Estimates for ideal, clean interfaces

estimated r²SCAN+rVV10 predicts that the TiC(100)/Al(110) interface has a work of separation of 2.2 J/m².
estimated r²SCAN+rVV10 gives the Co<sub>2</sub>AlSi<sub>2</sub>(01-11)/ZrRh<sub>3</sub>(100) interface a work of separation of 4.9 J/m².
estimated r²SCAN+rVV10 predicts that the SrSn(111)/MnIr(110) interface has a work of separation of 2.4 J/m².
estimated r²SCAN+rVV10 predicts that the NiSi<sub>2</sub>(110)/LiGa(111) interface has a work of separation of 1.2 J/m².
estimated r²SCAN+rVV10 predicts that the MgCu<sub>2</sub>(100)/Zr<sub>3</sub>Te(100) interface has a work of separation of 2.5 J/m².
estimated r²SCAN+rVV10 predicts that the Co<sub>2</sub>FeSi(110)/AgGaS<sub>2</sub>(101) interface (remark: this method failed a lab check: work of separation) has a work of separation of 1.7 J/m².
estimated r²SCAN+rVV10 gives the GeSe(100)/YCuS<sub>2</sub>(001) interface a work of separation of 0.4 J/m².
estimated r²SCAN+rVV10 gives Im-3m Li(100) on Pnma Nb2C(100) a work of separation of 2.2 J/m².
estimated r²SCAN+rVV10 gives I4/mmm WSi2(110) on Pnnm Pd2B(010) a work of separation of 3 J/m².
estimated r²SCAN+rVV10 predicts that the Mo<sub>2</sub>C(010)/BaAl<sub>2</sub>O<sub>4</sub>(0001) interface (remark: this method failed a lab check: work of separation) has a work of separation of 2.2 J/m².
estimated r²SCAN+rVV10 predicts that the Au(111)/Mg-terminated MgB<sub>2</sub>(0001) (aluminium diboride structure) interface (remark: this method has passed no lab check, and failed one on pairs that react) has a work of separation of 3 J/m².
estimated r²SCAN+rVV10 predicts that Im-3m Mo(110) on P42/mnm FeGa3(001) (remark: this method failed a lab check: work of separation) has a work of separation of 3.9 J/m².
estimated r²SCAN+rVV10 predicts that the Th(111)/InSb(111)A interface (remark: this method failed a lab check: work of separation) has a work of separation of 1.8 J/m².
estimated r²SCAN+rVV10 gives the monoclinic MoTe<sub>2</sub>(001)/Co<sub>2</sub>Si(100) interface a work of separation of 1.8 J/m².
estimated r²SCAN+rVV10 predicts that the Al(100)/Nb<sub>3</sub>S<sub>4</sub>(10-10) interface has a work of separation of 1.7 J/m².
estimated r²SCAN+rVV10 predicts that Ce(001) on O-ended PtCoO2(0001) (delafossite structure) (remark: this method has passed no lab check, and failed one on pairs that react) has a work of separation of 5.2 J/m².